Estimates, from a fitted model

For each compound: ML-estimated formation enthalpy per atom [eV/atom]; ML-estimated elastic modulus E [GPa]
Cs2KLuCl6 | -2.51 25.8
BeAs3F17 | -2.39 18.9
Cu0.5Ag0.5SbSe2 | -0.22 43.4
Cs2GeH6 | -0.19 16.4
Ti9Al3FeN2 | -0.82 219
Na8Y2Zn3O10 | -2.18 94
Y2Se3 | -2.14 66
SbTe | -0.12 47.8
Bi2Te1.3Se1.7 | -0.23 49.4
Na2SrCoF7 | -3.06 56
Ba2Sb2Te5 | -0.94 44.5
Pd2S3 | -0.29 53
AlIO | -2.20 45.5
Zr2S3 | -1.83 114
K2SnF6 | -2.98 34.3
B0.31C0.69N0.67 | 0.09 28.0
EuLa2 | -0.04 28.4
PdCl4 | -0.41 20.5
Cr0.92V0.08O2 | -2.15 245
Rb2Au3Cl11 | -0.87 14.6
Al5W3 | -0.11 233
Cs2KAuBr6 | -1.31 16.0
Zn3As3B | -0.15 97
Rb2MoBr6 (Fm-3m) | -1.35 16.9
Li2FeBiS4 | -0.86 46.6
BaPr2Mg3Sb6O22 | -2.38 179
KZnBr3 | -1.53 18.3
AlFe4 | -0.13 183
W3Hf2N | -0.53 316
TaTc2O6F7 | -2.14 31.8
Rb2ZnGeO4 | -2.01 63
RuC2 | 0.26 415